Estimates for ideal, clean interfaces

Calculations on the SrHg(110)/RuAl₂(111) interface with ML-predicted r²SCAN+rVV10 (remark: this method failed a lab check: work of separation) yield an interface separation energy of 1.7 J/m2.

Calculations on the hexagonal La(0001)/LiC(101) interface with ML-predicted r²SCAN+rVV10 (remark: this method failed a lab check: work of separation) yield an interface separation energy of 1.3 J/m2.

Calculations on the Au(111)/WN(101̄0) interface with ML-predicted r²SCAN+rVV10 yield an interface separation energy of 1 J/m2.

With ML-predicted r²SCAN+rVV10, we obtain for Cmc21 MoP2(010) on Cmcm BaPd(111) an interface separation energy of 1.9 J/m2.

With ML-predicted r²SCAN+rVV10, we obtain for the Ag₂SiS₃(101̄)/BAs(111)A interface an interface separation energy of 0.8 J/m2.

Calculations on the Nb₅Si₃(101)/K₂SO₄(100) interface with ML-predicted r²SCAN+rVV10 (remark: this method failed a lab check: work of separation) yield an interface separation energy of 0.8 J/m2.

Calculations on the Pt₃Ge(101)/Pt(110) interface with ML-predicted r²SCAN+rVV10 yield an interface separation energy of 3.7 J/m2.

Calculations on the TaSb₂(201̄)/Ti₂O(011̄1) interface with ML-predicted r²SCAN+rVV10 yield an interface separation energy of 2.3 J/m2.

With ML-predicted r²SCAN+rVV10, we obtain for the Ca(100)/V₃B₂(201) interface an interface separation energy of 2 J/m2.

With ML-predicted r²SCAN+rVV10, we obtain for NiAl(110) on Al-ended Ta2AlC(0001) (211 MAX structure) (remark: this method has passed no lab check, and failed one on pairs that react) a work of interfacial separation per unit area of 3.1 J/m2.

With ML-predicted r²SCAN+rVV10, we obtain for the ScGe₂(021)/FeCo(110) interface an interface separation energy of 3.1 J/m2.

With ML-predicted r²SCAN+rVV10, we obtain for the Ag₃Sn(100)/CoSn₂(110) interface an interface separation energy of 1.5 J/m2.

Calculations on the YPt₃(100)/KErTe₂(101̄4) interface with ML-predicted r²SCAN+rVV10 (remark: this method failed a lab check: work of separation) yield an interface separation energy of 1.7 J/m2.

With ML-predicted r²SCAN+rVV10, we obtain for Fm-3m LaSe(100) on Fm-3m NaBr(110) (remark: this method failed a lab check: work of separation) an interface separation energy of 0.4 J/m2.

With ML-predicted r²SCAN+rVV10, we obtain for the RuO₂(100)/HfN(100) interface an interface separation energy of 3.4 J/m2.

Calculations on Co(0001) on HfGeO4(001) (scheelite structure) with ML-predicted r²SCAN+rVV10 (remark: this method failed a lab check: a work of adhesion's change between two substrates) yield a work of interfacial separation per unit area of 1.2 J/m2.